crystal, space group, method, VB1–VB2 splitting [eV]
orthorhombic cesium molybdenum sulfide (Cs2MoS4), Pnma, ML-r²SCAN+rVV10, 0.001
monoclinic KTl(SeO4)2, Cm, ML-r2SCAN, 0.110
monoclinic barium scandium molybdenum oxide (BaSc2Mo4O16), C2/c, ML-r2SCAN, 0.000
Si2B2O7, Pmn21, ML-r2SCAN, 0.002
orthorhombic SrBe2Si2O7, Pnma, ML-r2SCAN, 0.000
tetragonal silver tin selenide (Ag4SnSe4), I-42m, ML-r²SCAN+rVV10, 0.005
monoclinic Ca2Bi2(PO4)3Cl, Cm, ML-r2SCAN, 0.133
orthorhombic Ho3ErZn2S6O2, Pnma, ML-r2SCAN, 0.000
C8H4Li2O4, P21/c, ML-r²SCAN+rVV10, 0.001
monoclinic Ag3NbTeSe2S, Cm, ML-r2SCAN, 0.135
CdBeSe2, I-42d, ML-r2SCAN, 0.032
rhombohedral neodymium zirconium fluoride (NdZr3F15), R3m, ML-r2SCAN, 0.000
tetragonal calcium phosphide (CaP2), P43212, ML-r2SCAN, 0.001
monoclinic NaMoO3I, P21/m, ML-r2SCAN, 0.020
monoclinic potassium actinium bismuth sulfide (K3Ac2BiS6), P2/m, ML-r²SCAN+rVV10, 0.137
rhombohedral silver gold scandium oxide (AgAu3Sc4O8), R-3m, ML-r2SCAN, 0.025